Estimates from a network trained on simulations for materials that may not exist.

| Formula | Symmetry | Case | Theory | Remark | Result |
|---|---|---|---|---|---|
| Bi3P2Au5Se11S3 | I-42m, No. 121 | - | ML-r2SCAN+rVV10 | - | effective mass of electrons 0.43 m₀ |
| Li2V3Zn2InO11 | P-1, No. 2 | - | ML-r2SCAN+U | - | predicted E_gap 1.36 eV |
| Sn3IrPd4As4Zr4 | Fm-3m, No. 225 | (111)-oriented surface | an ML model of the study of adsorption in HSE06 (starting from r2SCAN's structures) | - | HSE06 adsorption energy of H -0.62 eV |
| Rb2Ir3Bi3 | P63/mcm, No. 193 | - | ML-r2SCAN+rVV10 | - | bulk elastic modulus 48.0 GPa |
| Mg-ended KMgF3 (001) (cubic perovskite type)/NiAl (110) interface | - | - | ML-r2SCAN+rVV10 | this method failed a lab check | W_sep 0.51 J/m2 |
| Co | P63/mmc, No. 194 | Ir at infinite dilution | ML-r2SCAN | - | impurity solution energy relative to its pure element 0.14 eV |
| Mn | I-43m, No. 217 | Ca at infinite dilution | ML-r2SCAN | - | impurity solution energy relative to its pure element 1.28 eV |
| Ba2YCl7 | P21 | - | ML-r2SCAN+rVV10 | - | bulk elastic modulus 30.1 GPa |
| LiGa3Sb2Se2 | P2, No. 3 | - | ML-HSE06 | - | predicted E_gap 1.27 eV |
| junction between MgS0.1875Se0.8125 and Al0.875Ga0.125As0.375Sb0.625, pseudomorphic on InP(001) | - | - | ML-HSE06 with spin–orbit coupling | this method failed a lab check | conduction band offset ΔEc (positive if lower in MgS0.1875Se0.8125) 0.12 eV |
| Cu2AlBSe4 | I-4 | (130) surface, from the bulk band edges | ML-HSE06 | - | ionization energy 5.79 eV |
| melt-quenched amorphous Al0.47Ge0.4Hf0.13Ox | - | - | ML-r2SCAN with HSE06's shift | a learned potential made the glass; this method failed a lab check | predicted Eg (Tauc) 4.88 eV |
| ScPd2Sb2 | Pmmn, No. 59 | (100)-oriented surface | ML-r2SCAN | - | E_vac − EF 4.43 eV |
| MgTa3Ru4 | I4/mmm, No. 139 | - | ML-r2SCAN | - | intraband plasma frequency 3.49 eV |
| HfCo2GaC | Cmcm, No. 63 | - | ML-HSE06 | - | predicted E_gap 0.00 eV |
| amorphous Si47Y21Ta21Al11 oxide | - | - | ML-r2SCAN | a learned potential made the glass | form. energy -3.12 eV per atom |
| FePtInO5 | Pbam, No. 55 | - | ML-HSE06 | - | ion-clamped dielectric constant 5.66 |
| Hf4Ta3AlZn2Ge5 | C2, No. 5 | (100)-oriented surface | ML-r2SCAN | - | surface energy 1.90 J/m2 |
| CaZrSi2O7 | C2, No. 5 | substitutional Li on the Ca site (LiCa) | ML-HSE06 | further charges may be stable | acceptor ionization energy (1−/0) 0.81 eV |
| Pt2TeSe4 | P21/m, No. 11 | (100)-oriented surface | ML-RPBE | - | ΔE_OH* (RPBE) 0.94 eV |
| ZrGa5MoIr | P3m1, No. 156 | - | ML-r2SCAN | - | bulk elastic modulus 146 GPa |
| a-Fe–Mo–Zr (51 at.% Fe, 37 at.% Mo and 12 at.% Zr) | - | - | ML-r2SCAN | a learned potential made the glass | density (d) 8.48 g/cm3 |
| Th2Rh | I4/mcm, No. 140 | - | ML-r2SCAN | - | bulk elastic modulus 91 GPa |
| junction between In0.625Ga0.375As0.9375P0.0625 and Si0.46875Ge0.53125, pseudomorphic on InP(110) | - | - | ML-HSE06 with spin–orbit coupling | this method failed a lab check | conduction band offset ΔEc (positive if lower in In0.625Ga0.375As0.9375P0.0625) 0.06 eV |